Learned estimates of DFT results (not calculations)

## CaTm6Ti2Pt8Rh2 (No. 139)
ML-r2SCAN meta-GGA results
V/N: 18.7 A^3/atom

## MgTi5V2Cr6Rh16 (P4mm)
ML-r2SCAN meta-GGA results
V/N: 14.0 A^3/atom

## BaPt2Ge (barium platinum germanide) (No. 62)
ML-r2SCAN meta-GGA results
V/N: 22.7 A^3/atom

## Ho3O2F5 (No. 62)
ML-r2SCAN+rVV10 results
V/N: 12.4 A^3/atom

## intermetallic CaIrInTi (No. 38)
ML-r2SCAN meta-GGA results
V/N: 20.9 A^3/atom

## Na2VAg2O2F8 (No. 13)
ML-r2SCAN meta-GGA results
V/N: 14.3 A^3/atom

## CuAgZnSi (copper silver zinc silicide) (No. 99)
ML-r2SCAN meta-GGA results
V/N: 14.5 A^3/atom

## KYGe4 (potassium yttrium germanide) (No. 216)
ML-r2SCAN meta-GGA results
V/N: 24.9 A^3/atom

## Ti3Al10ZnRu4 (Pmn21)
ML-r2SCAN meta-GGA results
V/N: 14.9 A^3/atom

## Ba2TiIrO6 (barium titanium iridium oxide) (No. 129)
ML-r2SCAN meta-GGA results
V/N: 13.0 A^3/atom

## C18H17BrO4 (No. 2)
ML-r2SCAN+rVV10 results
V/N: 9.54 A^3/atom

## Ba2Sr4Sc (C2/m)
ML-r2SCAN meta-GGA results
V/N: 51.3 A^3/atom

## Y2SiSe (I41/amd)
ML-r2SCAN meta-GGA results
V/N: 24.8 A^3/atom

## Cd7CuOHHg8 (No. 1)
ML-r2SCAN+rVV10 results
V/N: 20.7 A^3/atom

## MgCd2S12 (magnesium cadmium sulfide) (No. 14)
ML-r2SCAN+rVV10 results
V/N: 22.4 A^3/atom

## AuGe7Al3 (P3m1)
ML-r2SCAN meta-GGA results
V/N: 22.1 A^3/atom

## Ca3Ag2Ga3 (Cmcm)
ML-r2SCAN meta-GGA results
V/N: 23.3 A^3/atom

## Zn5Fe3Cu2AgGe2 (No. 31)
ML-r2SCAN meta-GGA results
V/N: 14.0 A^3/atom

## Cs4CoIr3S8 (cesium cobalt iridium sulfide) (No. 166)
ML-r2SCAN meta-GGA results
V/N: 23.8 A^3/atom

## Na3S (Pmmn)
ML-r2SCAN meta-GGA results
V/N: 28.6 A^3/atom

## Mg2HfO4 (magnesium hafnium oxide) (No. 95)
ML-HSE06 hybrid DFT results
V/N: 11.8 A^3/atom

## Ba2CaUO6 (barium calcium uranium oxide) (No. 14)
ML-r2SCAN meta-GGA results
V/N: 16.4 A^3/atom

## Na2Mg4InAlTe8 (No. 1)
ML-r2SCAN+rVV10 results
V/N: 34.2 A^3/atom

## Mg2BeO3 (P-62m)
ML-r2SCAN meta-GGA results
V/N: 9.24 A^3/atom